# ML estimates for possibly hypothetical materials (not first-principles results)

With ML-r²SCAN+U, we obtain for NaVO(AsO4) in P21/c (remark: without LO-TO splitting) a top zone-centre optical mode of 953 1/cm.
With ML-r²SCAN, we obtain for MnIrO4 in Cmmm (remark: without LO-TO splitting) a top zone-centre optical mode of 724 1/cm.
Calculations on CsBCN7O6 in P-1 with ML-r²SCAN (remark: without LO-TO splitting) yield a top zone-centre optical mode of 1761 1/cm.
With ML-r²SCAN0, we obtain for Cs4SiSe4 in Pa-3 (remark: without LO-TO splitting) a top zone-centre optical mode of 420 1/cm.